Surrogate-model predictions

Formula & Theory & Separation work [J/m^2] \\
\hline
tetragonal BaNb$_4$O$_6$(001) with a hexagonal MoN(10-10) overlayer & estimated r2SCAN+rVV10 & 2 \\
tetragonal CrO$_2$(101) with an orthorhombic NiGe(001) overlayer & estimated r2SCAN+rVV10 & 1.6 \\